Neural-network predictions for real and hypothetical materials

HfCo2Bi [P63/mmc]
functional: ML-PBEsol
compression modulus: 146 GPa

Ag2Cs3I7 [I4/mmm]
functional: ML-HSE06
estimated band-gap energy: 0.00 eV

SnBiScTe4 [Pnma]
functional: ML-r²SCAN
elastic shear modulus: 16.1 GPa

Hg3Mg8Te12Zn(11-1) surface [P1]
functional: ML-r²SCAN
surface energy γ: 0.31 J m-2

Ni5TiZn2 [I4/mmm]
functional: ML-r²SCAN
elastic shear modulus: 84 GPa

amorphous Al59Si26Ti15 oxide
functional: ML-r²SCAN
remark: a learned potential made the glass
zero-frequency dielectric constant: 8.4

DySb2AsSe6 [P21/m]
functional: ML-r2SCAN+rVV10
electron band mass: 0.29 m₀

tetragonal HfO2(001)/orthorhombic Sb2Se3(100) interface
functional: ML-r2SCAN+rVV10 with HSE06 band edges
VBO (HfO2 relative to Sb2Se3): -2.89 eV

β-Al0.5Ga1.5O3/β-Al0.5In0.5GaO3 on β-Al0.25In0.25Ga1.5O3(001)
functional: an ML model of a dielectric-dependent hybrid with spin–orbit coupling
remark: this method failed a lab check
CBO (β-Al0.5In0.5GaO3 relative to β-Al0.5Ga1.5O3): -0.33 eV

C15H16O5 [P-1]
functional: ML-HSE06
estimated band-gap energy: 3.70 eV

film of VNi3 on AlN(000-1)
functional: ML-r2SCAN with HSE06 band edges
remark: this method failed a lab check
electron Schottky barrier: 2.49 eV

EuO7Si2V [I4/mmm]
functional: ML-HSE06
estimated band-gap energy: 0.99 eV

O5Sr3Ti [P21], neutral V_O defect, O-rich chemical potentials
functional: ML-r²SCAN
formation energy: 6.01 eV

a-Zn0.67B0.33O1.165
functional: ML-r²SCAN
remark: a learned potential made the glass
zero-frequency dielectric constant: 9.6

film of Sc2Pt on AlGaN2(000-1)
functional: ML-r2SCAN with HSE06 band edges
remark: this method failed a lab check
electron Schottky barrier: 1.59 eV

P63/mmc Ti2GaC(0001) on Pm-3m KMgF3(100)
functional: ML-r2SCAN+rVV10 with HSE06 band edges
remark: this method failed a lab check
electron Schottky barrier: 2.63 eV

barium germanate [C2/c], Ge_Ba defect, Δμ at the growth limit of lowest defect ΔH_f
functional: ML-r2SCAN with HSE06 band edges
remark: further charges may be stable
formation energy for E_F in the middle of the band gap: 1.47 eV

a-AlSiOxNy (Al:Si = 70:30, O:N = 5:95)
functional: ML-r2SCAN with HSE06's shift
remark: a learned potential made the glass; this method failed a lab check
estimated E_Tauc: 4.20 eV

NaTaS5 [P21/c], Na vacancy, in the growth that favours it most
functional: ML-r2SCAN+rVV10 with HSE06 band edges
remark: further charges may be stable
formation energy for E_F in the middle of the band gap: 0.16 eV

In0.5Ga0.5As/In0.0625Al0.5Ga0.4375As on InP(001)
functional: ML-HSE06 with spin–orbit coupling
remark: this method failed a lab check
CBO (In0.0625Al0.5Ga0.4375As relative to In0.5Ga0.5As): 0.66 eV

AsOs2Zn [Cmcm]
functional: ML-r²SCAN
elastic shear modulus: 74 GPa

C3Li2Ti(001) surface [Immm]
functional: ML-r²SCAN
WF: 2.58 eV

tetragonal TiAlN2(001) [rock salt (100)]/hexagonal NbB2(10-11) stack
functional: ML-r2SCAN+rVV10
remark: this method failed a lab check
interface separation energy: 2.56 J m-2

Fm-3m Xe(111) on P-62m CaAgAs(10-10)
functional: ML-r2SCAN+rVV10 with HSE06 band edges
VBO (Xe relative to CaAgAs): -5.38 eV

arsenic pentoxide [P212121], Mo_As defect
functional: ML-HSE06
remark: further charges may be stable
(0/+1) CTL above the VBM: 2.59 eV

InNi3Sr2 [P6/mmm]
functional: ML-r²SCAN
estimated band-gap energy: 0.00 eV

Co2CrIr [Cmcm]
functional: ML-r²SCAN
estimated band-gap energy: 0.00 eV

amorphous Ge28As26Se46
functional: ML-r2SCAN+rVV10
remark: a learned potential made the glass
density: 4.51 g/cm3

a-Al0.58Ca0.22Si0.2O1.49
functional: ML-r2SCAN with HSE06's shift
remark: a learned potential made the glass; this method failed a lab check
estimated E_Tauc: 5.91 eV

a-Bi0.62Ti0.26Hf0.12O1.69
functional: ML-r²SCAN
remark: a learned potential made the glass
zero-frequency dielectric constant: 27.5

Ga8Nb [I4/mmm], neutral V_Ga defect, Ga-rich chemical potentials
functional: ML-PBEsol
formation energy: -0.13 eV

Fe0.66Nb0.13P0.21 metallic glass
functional: ML-r²SCAN
remark: a learned potential made the glass
energy of formation: -0.18 eV atom⁻¹